| Crystal | Space group | Method | Total infrared intensity [km/mol] |
|---|---|---|---|
| Sr12SiGe3S4O16 | P-1 | ML-r2SCAN and HSE06 | 19115 |
| HgCdZn2S4 | I-42m | ML-r2SCAN and HSE06 | 2405 |
| BaSrMnSe3 | Cmcm | ML-r2SCAN+rVV10 and HSE06 | 994 |
| Ni4Te7WO24 | P2_1/c | ML-r2SCAN+U | 26831 |
| Ac2Mo2O7 | I4_1/a | ML-r2SCAN+U and HSE06 | 12728 |
| MnGa2TeO8 | Cmmm | ML-r2SCAN+U and HSE06 | 11343 |
| NiSb2Ta2O9 | Cmc21 | ML-r2SCAN | 19255 |
| Cu3NbF2S2 | Cmm2 | ML-r2SCAN | 1397 |
| Pt(NO3)2 | P21/c | ML-r2SCAN+rVV10 and r2SCAN | 6114 |
| Cr6Mo6WSe10S16 | P3m1 | ML-r2SCAN+rVV10 and r2SCAN | 827 |
| In3TaO7 | C2221 | ML-r2SCAN | 12048 |
| Cs3Rh2Cl9 | P6_3/mmc | ML-r2SCAN+U+rVV10 and HSE06 | 988 |
| Rb2WO2S2 | P2_1/c | ML-r2SCAN+rVV10 and r2SCAN | 1788 |
| EuAlF5 | Immm | ML-r2SCAN | 2112 |
| Ga2Zr2O5Se2 | I4/mmm | ML-r2SCAN | 11725 |
| SnBi2Nb2O9 | Cmc21 | ML-r2SCAN | 23714 |
| K3Cu4Sn3Bi9Te21S2 | P-1 | ML-r2SCAN | 7826 |
| La4Bi2O9 | P1 | ML-r2SCAN | 13278 |
| Ag2SiS3 | Cmc21 | ML-r2SCAN | 2060 |
| GdCrLaO6 | C2 | ML-r2SCAN+U and HSE06 | 8248 |
| Ca2Zn3Si3H2O12 | P4/nmm | ML-r2SCAN | 14932 |
| Sr2In3Au5Se6S4 | Pccm | ML-r2SCAN+rVV10 and r2SCAN | 2652 |
| Ca6In2SbRhO12 | R-3c | ML-r2SCAN | 14920 |
| Ba3CoSbO7 | I4mm | ML-r2SCAN+U and HSE06 | 10279 |
| PbWO4 | Pbcm | ML-r2SCAN | 7117 |
| Li2MgTi3O8 | Imm2 | ML-r2SCAN | 17542 |
| Gd6YScO12 | I41/amd | ML-PBEsol | 17185 |
| AgAlSiSe4 | P4/mmm | ML-r2SCAN+rVV10 and r2SCAN | 1954 |
| LiTaF6 | R-3 | ML-r2SCAN | 2613 |
| Mn2V6Ge4Pd3O30 | P-31m | ML-PBEsol+U | 41141 |
| KLaMo2O8 | P-1 | ML-r2SCAN and HSE06 | 8607 |
| Sr2RuSe3F2 | Pnma | ML-r2SCAN+rVV10 and r2SCAN | 2023 |